compound, space group, functional, predicted bandgap energy [eV]
Ba5P9, Fdd2, ML-HSE06 hybrid DFT, 0.06
SrMgZnN2, C2/m, ML-HSE06 hybrid DFT, 2.05
SrY3Si8CN13, P3, ML-HSE06 hybrid DFT, 4.34
Ba4SbAs2BrCl4, P2/m, ML-HSE06 hybrid DFT, 1.39
CaCuGe, P63/mmc, ML-HSE06 hybrid DFT, 0.00
CH3LaO7S, P43, ML-evGW0, 9.01
Ra7Nb6O21, R-3m, ML-HSE06 hybrid DFT, 0.00
Rb2CeUO6, Fm-3m, ML-HSE06 hybrid DFT, 3.68